Neural-network predictions (not first-principles results):

## rhombohedral Pb<sub>3</sub>Sb<sub>4</sub>O<sub>9</sub> [R3]
ML-DFT (r2SCAN) results
electronic permittivity by r2SCAN: 4.79

## orthorhombic holmium gallium oxide (Ho<sub>3</sub>GaO<sub>6</sub>) [Cmc2<sub>1</sub>], Li substituting for Ga
ML-DD-RSH-CAM results
remark: further charges may be stable; 4f levels left out
transition level above valence band (+1/0): 1.57 eV